Estimates, from a fitted model

Columns: ML-estimated band gap [eV]; ML-estimated Debye temperature [K]; ML-estimated low-frequency dielectric constant
KInO<sub>0.1</sub>Se<sub>1.9</sub> is 2.5 176 10
Co<sub>1.2</sub>Sc<sub>1.8</sub>SbO<sub>6</sub> is 2.7 543 14
Sn<sub>2</sub>SbI<sub>3</sub>O<sub>2</sub> is 1.7 147 25
WCa<sub>2</sub>O<sub>5</sub> is 3.9 435 17
AgSbSe<sub>2</sub>O<sub>7</sub> is 3.4 304 12
NbZr<sub>2</sub>Rb<sub>2</sub>Se<sub>6</sub> [Pna2<sub>1</sub>, #33] is 0.65 189 23
BiAgMnSe<sub>3</sub> is 0.65 170 40
Ag<sub>2</sub>In<sub>2</sub>SiSe<sub>2.34</sub>S<sub>3.66</sub> is 2.1 202 10
Rb<sub>0.27</sub>K<sub>0.18</sub>Ag<sub>0.5</sub>InTe<sub>2</sub> is 1.0 142 14
Zn<sub>0.82</sub>Ga<sub>0.1</sub>P<sub>0.18</sub>S<sub>0.9</sub> is 2.7 334 9
Ba<sub>2.8</sub>Pb<sub>0.2</sub>AlSe<sub>4</sub>Cl is 2.9 194 13
VTaRu<sub>6</sub>O<sub>8</sub> is 0.58 434 19
TiCoLa<sub>2</sub>S<sub>6</sub> is 0.27 322 27
Cu<sub>3</sub>TbK<sub>2</sub>Te<sub>4</sub> is 1.2 180 13
TlEuCeS<sub>3</sub> is 1.8 212 17
TaAg3Se4 [P-43m] is 2.3 141 5.6